Machine-learning estimates for possibly hypothetical materials:

When monolayer PtTe2 on PdBi2 is calculated with ML-r²SCAN+rVV10 with HSE06 band edges (remark: this method failed a lab check), the Schottky barrier to the conduction band is 0.5 eV.
When monolayer HfS2 on ZrTe2 is calculated with ML-r²SCAN+rVV10 with HSE06 band edges (remark: this method failed a lab check), the Schottky barrier to the conduction band is 0.3 eV.